# Machine-learning estimates for possibly hypothetical materials

GaCoNi$_{3}$Sc [P6/mmm, No. 191] was studied in ML-r²SCAN, where its bulk modulus B equals 160 GPa.
Cd$_{2}$ScNdLi$_{2}$Sb$_{4}$ [P$\bar{3}$m1, No. 164] was studied in ML-GGA-PBEsol, where its bulk modulus B equals 51.4 GPa.
Within ML-r²SCAN, ZrCoCuAl [F-43m] is found to have a bulk modulus B of 141 GPa.
SrAs4Se5 [R-3m] was studied in ML-r²SCAN+rVV10, where its bulk modulus B equals 42.2 GPa.
Rb$_{2}$Sc$_{6}$Cu$_{3}$Sn$_{3}$GePt$_{6}$ [P$\bar{6}$2m, No. 189] was studied in ML-r²SCAN, where its bulk modulus B equals 59 GPa.
Within ML-r²SCAN, Sn$_{3}$Zn$_{2}$MgCa$_{2}$ [Cm, No. 8] is found to have a bulk modulus B of 47.8 GPa.
Eu$_{2}$GeRuO$_{8}$ [P1, No. 1] was studied in ML-r²SCAN, where its bulk modulus B equals 117 GPa.
Within ML-r²SCAN+rVV10, Sr5CaBi4 [C2/m] is found to have a bulk modulus B of 27.6 GPa.